About these data: all values are estimated by a machine-learned model of the named method and are neither calculated nor measured. Some random noise has been added.

ML-predicted HSE06 puts the pair binding energy for a complex of substitutional Zn on the Si site and the Hf-on-Ge substitution at nearest-neighbour separation in SiGe (remark: all defects neutral) at 0.91 eV.
For a pair of adjacent defects in SiGe, ordered as zinc blende (the real alloy is random) comprising interstitial vanadium and vanadium substituting for Ge (remark: all defects neutral), we find the ML-predicted HSE06 pairwise binding energy to be about 1.9 eV.
Q: What is the ML-predicted r2SCAN relaxed separation work for the W(110)/rutile-type IrO2(100) interface with 11.8 H atoms per square nanometre (remark: not checked against measurements)? A: 2.7 J/m2.
Entry for the Cu(111)/Ta-ended ε-Fe2N-type Ta2N(0001) interface with an amount of O equivalent to 0.62 ML (remark: this method has passed no lab check, and failed one on pairs that react): ML-predicted r2SCAN+rVV10 work of separation = 0.7 J/m2.
For the first-neighbour pair formed by Cd on the Ca sublattice and the Ag-on-Ca substitution in fluorite CaF2, the pair binding strength (energy by which the neutral pair lies below its separate neutral constituents) at the ML-predicted HSE06 level of theory is about 1.1 eV.
Next is Ru2Si on SiGe(001) with a single H interstitial at the interface (remark: an idealized interface), where ML-predicted r2SCAN puts the segregation energy (minimum dopant energy over interface sites minus its energy within the semiconductor) at -1.30 eV.
For the Sc interstitial immediately neighbouring an interstitial Al atom in Si3N4, the neutral binding energy (referenced to the two isolated neutral defects, positive if pairing is favoured) expected from ML-predicted HSE06 is about 1.47 eV.
For Ga(010) in contact with MgF2(100) (rutile structure) across an interface containing 1.45 ML of B (remark: this method failed a lab check: a work of adhesion's change between two substrates), we find the ML-predicted r2SCAN+rVV10 relaxed separation work (lower of the values for leaving the impurity on the film or on the substrate) to be about 0.3 J/m².
For a system consisting of a defect pair in zinc-blende ZnS with an interstitial H atom next to Pd substituting for Zn, the ML-predicted HSE06 neutral-state binding energy is 2.5 eV.
Next is substitutional Au on the C site paired with the B_i defect at nearest-neighbour distance in diamond (remark: all defects neutral), where ML-predicted HSE06 puts the pairwise binding energy at 4.78 eV.
The ML-predicted r2SCAN value of the work of separation (relaxed separated slabs minus the joined interface, per unit area, with the impurity on its preferred side) for the Cu(111)/Sr-ended SrMoO3(001) (cubic perovskite structure) interface with H at 3.8 atoms per nm² (remark: not checked against measurements) is 1.1 J/m2.
